Within ML-r²SCAN with hybrid band edges, a film of Sm$_{0.5}$Si$_{0.5}$O$_{1.27}$N$_{0.32}$ on GaN (remark: a learned potential made the glass; this method failed a lab check; 4f levels left out) is found to have an electron barrier of 2.23 eV.
Cu$_{7}$Pd$_{16}$Ta$_{2}$Zr$_{4}$ in P4/mmm, no. 123 was studied in ML-DFT (r2SCAN), where its formation energy equals -0.50 eV per atom.